Within ML-r²SCAN, NiPtAl (P-62m) is found to have a modulus of rigidity (G) of 63 GPa. Hf2As3Se (P63/mcm, no. 193) was studied in ML-r2SCAN+rVV10, where its modulus of rigidity (G) equals 57 GPa.